Compound; Space group; Theory; Below-bandgap Fresnel reflectance
Rb2PbO3; P6_3/mcm; ML-DFT-r2SCAN; 0.117